Estimates from a network trained on simulations (not calculations):

orthorhombic MnSn intermetallic (Pnma, #62), (100) surface
functional: ML-r2SCAN
electron work function: 4.37 eV

amorphous La42Mg32Si26 oxynitride with 13% N
functional: an ML model of a learned potential
volumetric mass density: 4.67 g/cm3

TiN(001) on a rock salt-type KBr(110) substrate
functional: ML-r2SCAN+rVV10
remark: this method failed a lab check
work of separation: 0.36 J m-2

monoclinic cesium thallium vanadium fluoride (Cs7Tl3V4F21) (Cm, #8)
functional: ML-r2SCAN+U
me*: 24.9 m0

monoclinic Be6SeS5 (C2/m, #12), Al substitutional on Be (Al_Be)
functional: ML-HSE06
remark: further charges may be stable
(+1/0) charge transition level above the VBM: 3.10 eV

monoclinic FrAsH (C2/m, #12)
functional: ML-r2SCAN+rVV10
predicted band-gap energy: 0.71 eV

monoclinic plutonium palladium selenide (Pu2PdSe6) (C2/m, #12)
functional: ML-r2SCAN+rVV10
shear modulus G: 16.8 GPa

tetragonal PdGa intermetallic (P4/nmm, #129)
functional: ML-r2SCAN
room-temperature resistivity: 12.0 micro-ohm cm

trigonal SrGe2S2 (P-3m1, #164)
functional: ML-r2SCAN+rVV10
predicted band-gap energy: 0.00 eV

hexagonal V2AlC(0001) on top of hexagonal BeO(11-20)
functional: ML-r2SCAN+rVV10 with HSE06 band edges
remark: this method failed a lab check
electron Schottky barrier: 4.50 eV

Sc5Ge3C (P63/mcm), (10-12) surface
functional: ML-r2SCAN
electron work function: 3.50 eV

amorphous Si83Mg17 oxynitride with 40% N
functional: an ML model of a learned potential
volumetric mass density: 2.68 g/cm3

Ag2MgGeS4 (Pc), neutral Mg vacancy, Mg-rich
functional: ML-r2SCAN
defect formation energy: 5.14 eV

junction between In0.3125Al0.125Ga0.5625P0.4375Sb0.5625 and GaSb0.75As0.25, pseudomorphic on InAs0.5625P0.4375(001)
functional: ML-HSE06 + spin-orbit coupling
remark: this method failed a lab check
CBM of GaAs0.25Sb0.75 relative to In0.3125Al0.125Ga0.5625P0.4375Sb0.5625: -0.11 eV

tetragonal Zr5Sb4Se6O3 (P4/mmm, #123)
functional: ML-r2SCAN
B0: 78 GPa

cubic MgSbN2 (Pn-3, #201)
functional: ML-r2SCAN, quasi-harmonic to first order
average linear CTE at 300 K (r2SCAN): 9.6 ×10⁻⁶ K⁻¹

hexagonal WSe2(0001)/cubic Cs2SnCl6(111)
functional: ML-r2SCAN+rVV10 with HSE06 band edges
VBM of WSe2 relative to Cs2SnCl6: 2.86 eV

Cs6Sc8O15 (C2/m)
functional: ML-HSE06
high-frequency dielectric constant ε∞: 3.38

trigonal scandium antimonide (Sc5Sb6) (P-31c, #163)
functional: ML-r2SCAN
shear modulus G: 28.3 GPa

tetragonal Y3Si6N11 (P4bm, #100)
functional: ML-r2SCAN+rVV10
shear modulus G: 104 GPa

Im-3m Mo(100) on I-42d CuAlS2(101)
functional: ML-r2SCAN+rVV10 with HSE06 band edges
remark: this method failed a lab check
electron Schottky barrier: 1.56 eV

cubic yttrium monoselenide (Fm-3m, #225)
functional: ML-r2SCAN+rVV10
shear modulus G: 35.8 GPa

rhombohedral mercury copper telluride (Hg4CuTe5) (R3m, #160)
functional: ML-r2SCAN+rVV10
remark: without LO-TO splitting
maximum zone-center phonon frequency (no LO-TO splitting): 171 cm-1

triclinic SFe2O6(010) (P-1, #2)
functional: ML-r2SCAN
surface energy per unit area: 0.35 J m-2

hexagonal magnesium titanium oxide (Mg2Ti3O8) (P63mc, #186), Nb substitutional on Ti (Nb_Ti)
functional: ML-HSE06
remark: further charges may be stable
(+1/0) charge transition level above the VBM: 3.66 eV

junction between GaSb0.75As0.25 and Al0.9375In0.0625Sb, pseudomorphic on AlSb(001)
functional: ML-HSE06 + spin-orbit coupling
remark: this method failed a lab check
VBM of GaAs0.25Sb0.75 relative to In0.0625Al0.9375Sb: 0.43 eV

junction between Ga0.4375In0.5625P and Ge0.78125Si0.21875, pseudomorphic on GaAs(110)
functional: ML-HSE06 + spin-orbit coupling
remark: this method failed a lab check
CBM of Si0.21875Ge0.78125 relative to In0.5625Ga0.4375P: -0.18 eV

TiS3 monolayer/Pt(111) interface
functional: ML-r2SCAN+rVV10 with HSE06 band edges
remark: this method failed a lab check
electron Schottky barrier: 0.24 eV

rhombohedral tin titanium oxide (SnTi2O6) (R3m, #160)
functional: ML-r2SCAN
me*: 1.85 m0

monoclinic silver tin telluride (Ag6Sn13Te20) (C2/m, #12)
functional: ML-r2SCAN+rVV10
B0: 47.2 GPa

Zn5Ni14Pb5 (C2/m), (20-1) surface
functional: ML-r2SCAN+rVV10
surface energy per unit area: 0.92 J m-2

TaPdB (Cmcm)
functional: ML-revTPSS
heat of formation: -0.64 eV atom⁻¹